Calculated results with some random noise added

wurtzite ZnO, diffusion of interstitial hafnium, +4 charge state by approximate HSE06 -> E_m in the (0 0 1) plane 2.08 eV
monoclinic ZrO₂, diffusion of interstitial germanium, +4 charge state by approximate r²SCAN -> E_m in the (1 0 0) plane 2.45 eV
polar orthorhombic HfO₂, diffusion of interstitial arsenic, -1 charge state by approximate HSE06 -> barrier to migration in the [1 0 0] direction 0.44 eV
tetragonal SnO, diffusion of interstitial zirconium, +2 charge state by approximate r²SCAN (remark: In r2SCAN a form with the displaced host atom further from the guest, or the host further rearranged, lies up to 0.6 eV below the lowest compact form; The lowest form's or the saddle's largest moves, in the smaller cell and then in HSE06, add up to over 0.8 Å, so HSE06's value is less sure) -> E_m in the (0 0 1) plane 2.14 eV
GaP (F-43m), As migration by the interstitial mechanism, zinc-blende, charge +1 by approximate HSE06 -> migration barrier for 3D percolation 0.88 eV
α-quartz SiO₂, diffusion of interstitial gallium, +1 charge state by approximate r²SCAN -> barrier to migration in the [0 0 1] direction 0.03 eV
hcp Ru, ruthenium-vacancy-assisted migration of ruthenium-site germanium by approximate r²SCAN -> migration barrier for 3D percolation 1.84 eV
SiGe (F-43m), Zr migration by the interstitial mechanism, ordered zinc-blende, charge +1, unpaired electrons: 3 by approximate r²SCAN (remark: If the spin changes on the way, to 1 unpaired electrons, the barrier in r2SCAN could be as low as 1.99 eV; If the spin changes on the way, to 1 unpaired electrons, the barrier in HSE06 could be as low as 2.05 eV) -> migration barrier for 3D percolation 2.16 eV
SiC (P63mc), O migration by the vacancy mechanism, 4H, on Si's site, paired with a vacancy of Si, charge 0, unpaired electrons: 2 by approximate r²SCAN (remark: In r2SCAN the search met a form with two or more host atoms on other elements' sites, 5.6 eV under the path's top; The r2SCAN search in 96 sites also met a path whose top is at only about 6.6 eV; If the spin changes on the way, to 0 unpaired electrons, the barrier in r2SCAN could be as low as 5.44 eV; If the spin changes on the way, to 0 unpaired electrons, the barrier in HSE06 could be as low as 5.82 eV, or lower if opposite spins part; In r2SCAN, in the smaller cell, this record's own spin lies at only 6.23 eV at the highest saddle of the path with 0 unpaired electrons) -> E_m in the (0 0 1) plane 6.91 eV
GeO2 (P3121), B migration by the interstitial mechanism, α-quartz, charge +3 by approximate r²SCAN (remark: r2SCAN's barrier changed by +0.32 eV from the smaller supercell to the larger, so it may not be converged in the cell's size) -> barrier to migration in the [0 0 1] direction 1.16 eV
orthorhombic YF₃, diffusion of interstitial palladium, neutral by approximate HSE06 -> barrier to migration in the [0 1 0] direction 0.6 eV
Al2O3 (C2/m), vanadium migration by the interstitial mechanism, θ-phase, charge +2, unpaired electrons: 3 by approximate r²SCAN (remark: r2SCAN's barrier changed by +0.36 eV from the smaller supercell to the larger, so it may not be converged in the cell's size; By the program's test, r2SCAN's top is a crossing of two electronic states, and not a smooth saddle) -> barrier to migration in the [0 1 0] direction 0.66 eV
bixbyite Y₂O₃, diffusion of interstitial gold, +1 charge state by approximate r²SCAN -> migration barrier for 3D percolation 0.94 eV
diamond-cubic Si, silicon-vacancy-assisted migration of silicon-site boron, neutral, unpaired electrons: 1 by approximate HSE06 -> migration barrier for 3D percolation 3.12 eV
rutile SnO₂, diffusion of interstitial indium, +3 charge state by approximate r²SCAN -> barrier to migration in the [0 0 1] direction 0.55 eV
orthorhombic Si₂N₂O, diffusion of interstitial zirconium, +2 charge state, unpaired electrons: 2 by approximate HSE06 -> barrier to migration in the [0 0 1] direction 1.12 eV
zincblende ZnS, diffusion of interstitial zirconium, +2 charge state by approximate r²SCAN -> migration barrier for 3D percolation 0.78 eV
fluorite-type CaF₂, diffusion of interstitial silicon, neutral by approximate r²SCAN -> migration barrier for 3D percolation 0.58 eV
bixbyite In₂O₃, indium-vacancy-assisted migration of indium-site lanthanum, -3 charge state by approximate r²SCAN -> migration barrier for 3D percolation 2.38 eV